Estimates from a network trained on simulations for real and hypothetical materials

Calculations on Na2Li2CeO4 (space group C2/m) with ML-HSE06 yield an optical anisotropy Δn of 0.212.

Calculations on B1 Cd1 H1 Mg1 O3 (space group P-6) with ML-r2SCAN yield an optical anisotropy Δn of 0.079.

With ML-r2SCAN and r2SCAN+rVV10, we obtain for C26H28N6 (space group P-1) an optical anisotropy Δn of 0.371.

With ML-r2SCAN, we obtain for Mo1 O3 Zn1 (space group R3) an optical anisotropy Δn of 0.212.

With ML-r2SCAN, we obtain for Bi2 Cl1 Er1 O4 (space group P4/mmm) an optical anisotropy Δn of 0.146.

With ML-r2SCAN and r2SCAN+rVV10, we obtain for K3 Se3 Ta1 Te1 (space group R3m) an optical anisotropy Δn of 0.033.

With ML-HSE06, we obtain for C10H12Ho2O14 (space group P-1) an optical anisotropy Δn of 0.089.

With ML-r2SCAN, we obtain for O4 Sc2 Sn1 (space group C2/m) an optical anisotropy Δn of 0.203.

Calculations on Li5Be3B2NO7 (space group I-4m2) with ML-HSE06 yield an optical anisotropy Δn of 0.042.

Calculations on I1 O4 P1 Sn2 (space group P-1) with ML-r2SCAN yield an optical anisotropy Δn of 0.200.

Calculations on SrMgTi2O6 (space group Pmc21) with ML-HSE06 yield an optical anisotropy Δn of 0.061.

Calculations on Ag1 P2 S6 Sb1 (space group P-1) with ML-r2SCAN and r2SCAN+rVV10 yield an optical anisotropy Δn of 0.511.

With ML-r2SCAN, of the electrons alone, at long wavelengths, we obtain for Sr2Ta2O7 (space group C2/m) an optical anisotropy Δn of 0.058.

Calculations on Bi1 Er3 Ni2 Rh1 S14 Tm3 (space group P63) with ML-r2SCAN and HSE06 yield an optical anisotropy Δn of 0.062.

With ML-r2SCAN and HSE06, we obtain for hexagonal Gd(OH)3 an optical anisotropy Δn of 0.048.

Calculations on O6 Pt1 Ra4 (space group R-3c) with ML-HSE06 yield an optical anisotropy Δn of 0.034.